* CaLaPtGa2 (C2/m): ML-r2SCAN bulk modulus 63 GPa
* tetragonal AlInAs2(100) [zincblende (110)]/rhombohedral ZnSnF6(01-12) heterojunction: ML-r²SCAN+rVV10 with HSE06 band edges valence offset (film less substrate) 5.24 eV
* amorphous AlScO3 on monolayer MoS2: ML-r²SCAN with hybrid band edges (remark: a learned potential made the glass; this method failed a lab check) electron barrier 2.65 eV
* In(101) on C(111) (diamond structure): ML-r²SCAN+rVV10 with HSE06 band edges electron barrier 3.78 eV
* GaAs0.6875P0.25Sb0.0625/InAs0.3125P0.6875 interface, (001) orientation, at the in-plane lattice constant of ZnS0.4375Te0.5625: ML-HSE06 + SOC (remark: this method failed a lab check) electron barrier from the first layer into the second -0.26 eV
* amorphous As25Ge18Te57: ML-r²SCAN+rVV10 (remark: a learned potential made the glass) formation energy 0.09 eV/atom
* Pt(111)/ilmenite-type MgTiO3(10−14) interface: ML-r²SCAN+rVV10 with HSE06 band edges electron barrier 1.90 eV
* film of VNi3 on Si(110): ML-r²SCAN with HSE06 band edges (remark: this method failed a lab check) electron barrier 0.55 eV
* Au4InSn5 (No. 156): ML-r2SCAN estimated band gap 0.00 eV
* Au3Hf on a-HfSiO4, interfacial oxygen 7 nm⁻²: ML-r2SCAN (remark: a learned potential made the glass; this method failed a lab check) effective work function 5.20 eV
* BeSO4 (F-43m): ML-HSE06 estimated band gap 8.13 eV
* Cr (Fm-3m), dilute Mn solute: ML-r2SCAN heat of solution from its element 0.28 eV
* LiZr2Rh2CuSn2 (R3): ML-HSE06 estimated band gap 0.90 eV
* ordered Sc0.8Al0.2N (No. 31): ML-r2SCAN hole mass 0.80 m_e
* Os dissolved in Pd at 550 K: ML-r2SCAN free energy of segregation to grain boundaries -0.19 eV
* LiSn14Ge21P7I7Cl (No. 2): ML-r2SCAN mean electron mass 0.30 m_e
* C12H18FeO6Sn (No. 2): ML-r²SCAN+rVV10 hole mass 30.5 m_e
* Hf3Ga2CuAl3 (No. 189): ML-r2SCAN plasma frequency 2.84 eV
* CaLaGe3 (Fmmm): ML-vdW-DF-cx energy of formation -0.68 eV/atom
* GaAs0.6875P0.3125/Al0.1875Ga0.8125As0.9375Sb0.0625 interface, (001) orientation, at the in-plane lattice constant of InP: ML-HSE06 + SOC (remark: this method failed a lab check) electron barrier from the first layer into the second -0.02 eV
* Ba3Sc6Ga5Ag4Pd2 (Cm): ML-r2SCAN energy of formation -0.51 eV/atom
* Y3CrAl3Si2 (No. 189): ML-r2SCAN plasma frequency 2.02 eV
* MgPd2PtB(100) slab (No. 123): ML-r2SCAN work function 4.45 eV
* Zn4In6As5P5 (Cm), temperature: 300: ML-r2SCAN mean lattice thermal conductivity with one isotope of each element at 300 K by the Boltzmann equation in r2SCAN 7.1 W/(m K)